amorphous In–Se–S (3 at.% In, 67 at.% Se and 30 at.% S); ML-r²SCAN with HSE06's shift (remark: a learned potential made the glass; this method failed a lab check); estimated Tauc gap energy ET 1.58 eV
amorphous Sn–Te–S (13 at.% Sn, 28 at.% Te and 59 at.% S); ML-r²SCAN with HSE06's shift (remark: a learned potential made the glass; this method failed a lab check); estimated Tauc gap energy ET 0.92 eV
amorphous AlHfScOx (Al:Hf:Sc = 57:24:19); ML-r²SCAN with HSE06's shift (remark: a learned potential made the glass; this method failed a lab check); estimated Tauc gap energy ET 5.81 eV
amorphous Y–Te–Se (3 at.% Y, 15 at.% Te and 82 at.% Se); ML-r²SCAN with HSE06's shift (remark: a learned potential made the glass; this method failed a lab check); estimated Tauc gap energy ET 1.10 eV
amorphous TaMgHfZrOx (Ta:Mg:Hf:Zr = 59:22:14:5); ML-r²SCAN with HSE06's shift (remark: a learned potential made the glass; this method failed a lab check); estimated Tauc gap energy ET 4.83 eV
amorphous ZrYSiOx (Zr:Y:Si = 46:42:12); ML-r²SCAN with HSE06's shift (remark: a learned potential made the glass; this method failed a lab check); estimated Tauc gap energy ET 5.33 eV
amorphous La83Sc12Co5 oxide; ML-r²SCAN with HSE06's shift (remark: a learned potential made the glass; this method failed a lab check); estimated Tauc gap energy ET 4.48 eV
amorphous Li15Sb50Te35; ML-r²SCAN with HSE06's shift (remark: a learned potential made the glass; this method failed a lab check); estimated Tauc gap energy ET 0.58 eV
amorphous Sb–Te–S (49 at.% Sb, 34 at.% Te and 17 at.% S); ML-r²SCAN with HSE06's shift (remark: a learned potential made the glass; this method failed a lab check); estimated Tauc gap energy ET 0.61 eV
amorphous Si87Zr13 oxynitride with 16% N; ML-r²SCAN with HSE06's shift (remark: a learned potential made the glass; this method failed a lab check); estimated Tauc gap energy ET 4.78 eV
amorphous ZrLaAlOx (Zr:La:Al = 37:33:30); ML-r²SCAN with HSE06's shift (remark: a learned potential made the glass; this method failed a lab check); estimated Tauc gap energy ET 5.41 eV
amorphous silicon lithium oxide (Li/(Si+Li) = 0.16); ML-r²SCAN with HSE06's shift (remark: a learned potential made the glass; this method failed a lab check); estimated Tauc gap energy ET 7.36 eV